Cs-Cd-In compound CsCdIn3 (#107) / ML-r²SCAN / reflectance at 450 nm 60.4 %
Ba3Sc2S6 (barium scandium sulfide) (#139) / ML-r²SCAN / F_vib(200 K) 6.5 meV per atom